## monoclinic ReSi₁₇N₂₄ (Pm)
ML-r2SCAN results
effective mass of electrons: 9 m_0